Crystal	Space group	Case	Theory	E_vac − E_F [eV]
NiSbSr	F-43m, #216	(111)-oriented surface	ML-r²SCAN	2.3
Co8Al	I4/mmm, #139	(411)-oriented surface	ML-r²SCAN	4.5
Cr2Ni3Ge2PdSe6	C2/m, #12	(101)-oriented surface	ML-r²SCAN	5.0
V5B2P2	Cmce	(041) surface	ML-r²SCAN	4.4